Surrogate-model predictions for known or invented materials:

When cubic ZnGa₂O₄ (111) with an orthorhombic Hf₃AlN (001) overlayer is calculated with ML-r2SCAN+rVV10 with HSE06 band edges (remark: this method failed a lab check), the Schottky barrier to the conduction band is -0.15 eV. When triclinic Ba₄Pt₄SeS₇ (P-1) is calculated with ML-HSE06+D3, the estimated energy band gap is 2.01 eV.